Calculated results with some random noise added

ferroelectric orthorhombic hafnia, Hf vacancy (V(Hf)) / approximate HSE (remark: v_Hf(-4) may not be converged; v_Hf can rearrange into a lower defect) / E_CBM - E(4-/2-): 3.99 eV